We used a machine-learned model to estimate what the named method would give for every value below; these are not calculations or measurements. Some random noise has been added.

The predicted work of separation (relaxed separated slabs minus the joined interface, per unit area, with the impurity on its preferred side) for a layer of Ta(110) on a substrate of TiN(001) with hydrogen at 0.83 monolayer coverage sandwiched between them (remark: not checked against measurements), using ML-r2SCAN meta-GGA, is 0.7 J m-2.
In this work, the relaxed work of adhesion for an interface holding 13.3 atoms/nm² of hydrogen between Co(0001) and rutile-structured TiO₂(101) (remark: this method failed a lab check: a work of adhesion's change between two substrates) at the ML-r2SCAN+rVV10 level is 0.38 J m-2.
Q: What is the ML-r2SCAN meta-GGA separation energy per unit area (after relaxation, impurity kept on the side that minimizes the energy) for the interface between Pd(001) and RuO₂(101) containing 9.6 atoms/nm² of boron (remark: not checked against measurements)? A: 2.28 J m-2.
Q: What is the ML-r2SCAN meta-GGA relaxed work of adhesion for the interface between Bi(0001) and Ti-ended Ti₂AlN(0001) containing 1.3e15 atoms/cm² of boron (remark: not checked against measurements)? A: 1.0 J m-2.
